ML-RPBE gives the (113) surface plane of RuMgLa2C (space group P4/mmm, #123) a RPBE Ead(CO) of -1.76 eV.
an ML model of the study of adsorption in HSE06 (starting from r2SCAN+rVV10's structures) predicts that the (010) surface plane of InSc3Te6 (space group Pnnm, #58) has a S adsorption energy (HSE06) of -0.62 eV.
an ML model of the study of adsorption in HSE06 (starting from r2SCAN+rVV10's structures) predicts that the (100) surface plane of Zr4BN3 (space group Pm-3m, #221) has a S adsorption energy (HSE06) of -2.05 eV.
ML-RPBE predicts that the (100) surface plane of Co2CuSe4 (space group Fd-3m, #227) has a hydrogen adsorption energy calculated with the RPBE functional of 0.01 eV.
an ML model of the study of adsorption in HSE06+D4 (starting from r2SCAN's structures) gives the (001) surface plane of AlRh2Sb3 (space group P-4m2, #115) a HSE06+D4 adsorption energy of hydrogen of -0.13 eV.
ML-r2SCAN predicts that the (111) surface plane of FePt2Ge (space group Fm-3m, #225) has a r²SCAN adsorption energy of H of -0.36 eV.
an ML model of the study of adsorption in HSE06+D4 (starting from r2SCAN's structures) gives the (211) surface plane of Fe3Ge (space group Pm-3n, #223) a HSE06+D4 adsorption energy of hydrogen of -0.94 eV.
ML-RPBE gives the (001) surface plane of Lu7BP7Pt8Rh (space group P4/nmm, #129) a hydrogen adsorption energy calculated with the RPBE functional of -0.27 eV.
ML-RPBE predicts that the (001) surface plane of RuSrN3 (space group P2/m, #10) has a hydrogen adsorption energy calculated with the RPBE functional of -0.07 eV.
ML-r2SCAN gives the (100) surface plane of InHf2N (space group I41/amd, #141) a r²SCAN adsorption energy of H of -0.64 eV.
an ML model of the study of adsorption in HSE06 (starting from r2SCAN+rVV10's structures) gives the (01-15) surface plane of TiAl2C2 (space group R-3m, #166) an O adsorption energy (HSE06) of -1.71 eV.
ML-BEEF-vdW, on RPBE's structures gives the (010) surface plane of CrZrB4 (space group Cmmm, #65) a BEEF-vdW hydrogen adsorption energy E_ads of -0.58 eV.
ML-RPBE predicts that the (001) surface plane of Al2Pd5Ni (space group Pbam, #55) has a nitrogen adsorption energy calculated with the RPBE functional of 0.66 eV.
ML-RPBE predicts that the (100) surface of BaCr2O7 (space group C2/c) has a RPBE Ead(CO) of 0.03 eV.
an ML model of the study of adsorption in HSE06+D4 (starting from r2SCAN's structures) predicts that the (011) surface plane of Mg5TiSiIr6Pt4 (space group Immm, #71) has a HSE06+D4 adsorption energy of hydrogen of -1.13 eV.
an ML model of the study of adsorption in HSE06 (starting from r2SCAN's structures) predicts that the (001) surface of Ag2CdSiS2Se2 (space group C2) has a H adsorption energy (HSE06) of 1.48 eV.